# Learned estimates of DFT results for known or invented materials

| Formula | Space group | Functional | Real part of the relative permittivity at 633 nm |
|---|---|---|---|
| YRh2IrGe | I4mm | ML-r2SCAN | -1.0 |